Crystal, Theory, Remark, E [GPa]
amorphous Si92Al8 oxynitride with 5% N, ML-r2SCAN+rVV10, a learned potential made the glass, 79